Learned estimates of DFT results for known or invented materials:

ML-r2SCAN+rVV10 predicts that non-crystalline 52SnO2–25ZnO–23WO3 (mol%) (remark: a learned potential made the glass) has a material density of 6.47 g/cc.

an ML model of the study of a defect (r2SCAN, against HSE06's band edges, with one trapped carrier's self-interaction removed) gives N(Ge) in GaGeO3 (space group P-31m, no. 162) (remark: further charges may be stable) a defect formation energy for a midgap Fermi level, minimized over the allowed atomic chemical potentials of 7.01 eV.

ML-r²SCAN gives Lu3NbO7 (space group P1, no. 1) an estimated bandgap of 3.28 eV.

ML-r²SCAN predicts that AlGa4Ge4O20Y3 (space group Pnnm, no. 58) has an estimated bandgap of 3.83 eV.